| Formula | Symmetry | Case | Functional | Remark | Result |
|---|---|---|---|---|---|
| tetragonal rubidium barium bromide (Rb₂BaBr₄) | I4̄2d, No. 122 | - | ML-r2SCAN+rVV10 | - | me* 0.41 mₑ |
| amorphous Nb₀.₈₄Al₀.₁₆O₂.₃₄ | - | - | ML-r2SCAN+rVV10 | a learned potential made the glass | elastic modulus 69 GPa |
| MgErAsTe | R3m | (11-20) surface | an ML model of the study of adsorption in HSE06+D4 (starting from r2SCAN+rVV10's structures) | - | E_ads(O) from HSE06+D4 -0.44 eV |
| largely disordered Rh₃Y/a-ZrO₂ interface | - | - | ML-r2SCAN meta-GGA | a learned potential made the glass; this method failed a lab check | effective work function (EWF) 4.08 eV |
| Cr₃Ge/Cd₂SeTe(001) contact | - | - | ML-r2SCAN with HSE06 band edges | this method failed a lab check | ΦBn 0.08 eV |
| 1L α-In₂Se₃ (octahedral In down) supported on Mo(110) | - | - | ML-r2SCAN+rVV10 with HSE06 band edges | this method failed a lab check | ΦBn 0.19 eV |
| orthorhombic Si₃O₄ | Pbam, No. 55 | - | ML-r2SCAN meta-GGA | - | total (electronic + ionic) dielectric constant 7.6 |
| triclinic C₁₃H₂₂SSi₂ | P1̄, No. 2 | - | ML-r2SCAN+rVV10 | - | mh* 8.1 mₑ |
| NdFe2Ga10 | Cmcm | - | ML-r2SCAN meta-GGA | - | K0 90 GPa |
| cubic Cs₂NaScCl₆ (cesium sodium scandium chloride) | Fm3̄m, No. 225 | - | ML-r2SCAN meta-GGA | - | me* 5.1 mₑ |
| Fe/GaSb(001) contact | - | - | ML-r2SCAN meta-GGA | - | interfacial energy 3.33 J m-2 |
| SrZrO₃/KTaO₃ heterostructure, strained to SrZr₀.₂₅Hf₀.₇₅O₃ (001) | - | - | an ML model of a dielectric-dependent hybrid + SOC | this method failed a lab check | valence band step from KTaO₃ to SrZrO₃ -0.56 eV |